ML-DFT (r2SCAN) gives the BeRu3V2 (101) surface (P4/mmm) an adsorption energy E_ads of O at the r2SCAN level of -2.1 eV.
ML-DFT (r2SCAN) gives the (001) surface of Sr2Pd (Pnma) an adsorption energy E_ads of H at the r2SCAN level of -0.6 eV.
ML-BEEF-vdW, on RPBE's structures predicts that the (100) surface of SmRh4Ge (F-43m) has a BEEF-vdW-computed energy of adsorption for OH of -0.9 eV.
an ML model of the study of adsorption in HSE06+D4 (starting from r2SCAN's structures) predicts that the AgSn3Y3 (010) surface (C2/m) has an adsorption energy E_ads of OH calculated using HSE06 with the D4 dispersion correction of -2.3 eV.